Crystal	Space group	Case	Functional	κph [W m-1 K-1]
Sn2Al4Se15	No. 63	for T = 300 K	ML-r2SCAN+rVV10	1.20
Ba2CaGa2As4	C2/m	at 300 K	ML-r2SCAN+rVV10	2.12
IrSbS4	C2/m	at 300 K	ML-r2SCAN+rVV10	30.9
HfGe2O6	No. 15	for T = 300 K	ML-DFT (r2SCAN)	4.3
Ba2TlF5	No. 8	for T = 300 K	ML-r2SCAN+rVV10	1.12
CaSmNiO3Cl	P4/nmm	at 300 K	ML-DFT (r2SCAN)	3.26
LiKSe	No. 129	for T = 300 K	ML-r2SCAN+rVV10	3.56
TaSr2CsO5	No. 71	for T = 300 K	ML-DFT (r2SCAN)	3.40
CaBaSi	No. 129	for T = 300 K	ML-DFT (r2SCAN)	2.25
6H-B phase of NiBa3Sb2O9	-	for T = 300 K	ML-r2SCAN+U	2.27
YCaTe2F	No. 123	for T = 300 K	ML-r2SCAN+rVV10	3.33
C10H8O8Zn	C2/c	at 300 K	ML-r2SCAN+U	2.00
Re3Pr5O15Cl	No. 185	for T = 300 K	ML-DFT (r2SCAN)	1.83
MgCdNiP2O8F2	No. 2	for T = 300 K	ML-r2SCAN+U	2.67
Na2CoGeO4	Pc	at 300 K	ML-r2SCAN+U	8.0
ScAgO2	No. 19	for T = 300 K	ML-DFT (r2SCAN)	4.5
Fe2Ni2O5	No. 12	for T = 300 K	ML-r2SCAN+U	11.6
ordered Sr0.25Ca0.75Te	No. 65	for T = 300 K	ML-DFT (r2SCAN)	7.1
MnH2S2O8	No. 14	for T = 300 K	ML-r2SCAN+U	1.50
BiSrBaSbO6	No. 146	for T = 300 K	ML-DFT (r2SCAN)	1.53
FeLa3BaS2O5	No. 62	for T = 300 K	ML-DFT (r2SCAN)	2.33
Ca2TeF2	No. 139	for T = 300 K	ML-r2SCAN+rVV10	3.9
ZnSrPo2O6	No. 12	for T = 300 K	ML-DFT (r2SCAN)	1.93
ordered Lu2Zr1.875Ti0.125O7	No. 8	for T = 300 K	ML-DFT (r2SCAN)	4.7
AuAgF4	No. 15	for T = 300 K	ML-DFT (r2SCAN)	1.02
Ga4In3ScMg4O16	No. 64	for T = 300 K	ML-DFT (r2SCAN)	10.9
Zn5Sc2Sm6Ba3O20	No. 7	for T = 300 K	ML-DFT (r2SCAN)	2.08
Cd2CaO3	No. 9	for T = 300 K	ML-DFT (r2SCAN)	7.4
SnSe3S5	No. 1	for T = 300 K	ML-r2SCAN+rVV10	1.33
InHgCu2Te3S	No. 2	for T = 300 K	ML-r2SCAN+rVV10	1.14
HfGd3O5N	No. 36	for T = 300 K	ML-DFT (r2SCAN)	4.7
GaInSeS2	No. 36	for T = 300 K	ML-r2SCAN+rVV10	4.6